KSr₂ScBr₈ (P2/m) was studied in ML-r2SCAN+rVV10 shifted to the HSE06 gap, where its direct optical absorption onset E_onset at 1 μm⁻¹ equals 4.46 eV.

AgCdPS₄ (Imma) was studied in ML-r2SCAN shifted to the HSE06 gap, where its direct optical absorption onset E_onset at 1 μm⁻¹ equals 2.89 eV.

Within ML-r2SCAN shifted to the HSE06 gap, Be₅Si₂O₈F₂ (P1̄) is found to have a direct optical absorption onset E_onset at 1 μm⁻¹ of 9.11 eV.

Within ML-r2SCAN+rVV10 shifted to the HSE06 gap, Ca₂O₃ (I4₁md) is found to have a direct optical absorption onset E_onset at 1 μm⁻¹ of 4.93 eV.

BaCdO₂ (R3̄m) was studied in ML-r2SCAN shifted to the HSE06 gap, where its direct optical absorption onset E_onset at 1 μm⁻¹ equals 3.50 eV.

ZrWMoO8 (P3m1) was studied in ML-r2SCAN shifted to the HSE06 gap, where its direct optical absorption onset E_onset at 1 μm⁻¹ equals 4.82 eV.

KCaBiO4 (I4mm) was studied in ML-r2SCAN shifted to the HSE06 gap, where its direct optical absorption onset E_onset at 1 μm⁻¹ equals 3.07 eV.

C₉H₁₀NS₁₂Pr (P3₁21) was studied in ML-r2SCAN+rVV10 shifted to the HSE06 gap, where its direct optical absorption onset E_onset at 1 μm⁻¹ equals 3.42 eV.

Within ML-r2SCAN+U shifted to the HSE06 gap, MnRh₂TiO₆ (R3) is found to have a direct optical absorption onset E_onset at 1 μm⁻¹ of 2.64 eV.

Within ML-r2SCAN+rVV10 shifted to the HSE06 gap, BaY₂Se₄ (Pnma) is found to have a direct optical absorption onset E_onset at 1 μm⁻¹ of 2.95 eV.

Within ML-r2SCAN shifted to the HSE06 gap, Ge₃(AsO₄)₂ (P1̄) is found to have a direct optical absorption onset E_onset at 1 μm⁻¹ of 4.72 eV.

Within ML-r2SCAN+rVV10 shifted to the HSE06 gap, CsBSe2 (C2/c) is found to have a direct optical absorption onset E_onset at 1 μm⁻¹ of 3.64 eV.

Rb₄K₂BiP (P6̄m2) was studied in ML-r2SCAN+rVV10 shifted to the HSE06 gap, where its direct optical absorption onset E_onset at 1 μm⁻¹ equals 0.66 eV.

Cs₆MgSe₄ (C2) was studied in ML-r2SCAN shifted to the HSE06 gap, where its direct optical absorption onset E_onset at 1 μm⁻¹ equals 2.89 eV.

Within ML-r2SCAN shifted to the HSE06 gap, TlReF₆ (R3̄) is found to have a direct optical absorption onset E_onset at 1 μm⁻¹ of 1.83 eV.

K₃Ba₂NpO₆ (C2/m) was studied in ML-r2SCAN shifted to the HSE06 gap, where its direct optical absorption onset E_onset at 1 μm⁻¹ equals 3.45 eV.

Cd₂Ga₂Bi₂Sb₂S₇ (P1̄) was studied in ML-r2SCAN+rVV10 shifted to the HSE06 gap, where its direct optical absorption onset E_onset at 1 μm⁻¹ equals 1.63 eV.

Within ML-r2SCAN shifted to the HSE06 gap, Ca₃In₂Sb₄ (C2/c) is found to have a direct optical absorption onset E_onset at 1 μm⁻¹ of 1.25 eV.

K2Sr2US6 (C2/m) was studied in ML-r2SCAN+rVV10 shifted to the HSE06 gap, where its direct optical absorption onset E_onset at 1 μm⁻¹ equals 2.79 eV.

Within ML-r2SCAN shifted to the HSE06 gap, SnW2O8 (P2/c) is found to have a direct optical absorption onset E_onset at 1 μm⁻¹ of 4.59 eV.

LiBiOS (Pca2₁) was studied in ML-r2SCAN+rVV10 shifted to the HSE06 gap, where its direct optical absorption onset E_onset at 1 μm⁻¹ equals 1.65 eV.

LiYSnS3 (P21/m) was studied in ML-r2SCAN+rVV10 shifted to the HSE06 gap, where its direct optical absorption onset E_onset at 1 μm⁻¹ equals 2.57 eV.

Within ML-r2SCAN shifted to the HSE06 gap, Tl₂ZrTe₃O₁₂ (R3̄m) is found to have a direct optical absorption onset E_onset at 1 μm⁻¹ of 4.27 eV.

Within ML-r2SCAN+U shifted to the HSE06 gap, Li₂CrAg(PO₄)₂(OH)₂ (P1̄) is found to have a direct optical absorption onset E_onset at 1 μm⁻¹ of 3.12 eV.